Values estimated by a neural network for real and hypothetical materials.

formula, space group, theory, absorption cross section per unit volume of a small sphere in water from 400 to 700 nm [μm²/μm³]
Pd2K3RbAs2, "Pm, #6", ML-r2SCAN, 16.0
AuIrCoHf, "F-43m, #216", ML-r2SCAN, 12.9
Ga3Mg2Sc2Ge, "Cm, #8", ML-r2SCAN, 12.2
SiSn8As3Ir6Pd18, "P2/m, #10", ML-r2SCAN, 15.8
NiHf4Te5, "C2/m, #12", ML-r2SCAN, 13.5
Pt3RuAgNb2, "Amm2, #38", ML-r2SCAN, 8.04
Nb4P3N, "P-43m, #215", ML-r2SCAN+rVV10, 12.5
Pd4Sb, "P-421c, #114", ML-r2SCAN, 19.9
GaPtMg2O6, "R3, #146", ML-r2SCAN, 3.44
CdLi3Mg2Pd2, "P-4m2, #115", ML-r2SCAN, 36.0
Sc5AsSe5, "C2/m, #12", ML-r2SCAN+rVV10, 6.91
InMnCo2, "Fm-3m, #225", ML-r2SCAN, 11.8
ZnVScLa, "I4/m, #87", ML-r2SCAN, 15.6
DyPdAl, Pnma, ML-r2SCAN, 19.3
Y2Cu2Al3, C2/m, ML-r2SCAN, 17.4
GaNi2La5, "I4/mcm, #140", ML-r2SCAN, 17.4